Output of a DFT surrogate (not calculations)

ML-r²SCAN+rVV10 gives Fm-3m Cu(111) on Pm-3m MgAu(110), fit 2 (remark: this method failed a lab check) an ideal work of separation of 2.5 J m⁻². ML-r²SCAN+rVV10 predicts that hexagonal V2AlC(0001) on hexagonal BeO(11-20) (remark: this method failed a lab check) has an ideal work of separation of 1.5 J m⁻². ML-r²SCAN+rVV10 gives Fm-3m BaF2(111) on P63/mmc Sr(0001) (remark: this method failed a lab check) an ideal work of separation of 0.6 J m⁻². ML-r²SCAN+rVV10 gives rock-salt HoN(100) on orthorhombic VB(001) (remark: this method failed a lab check) an ideal work of separation of 2.4 J m⁻².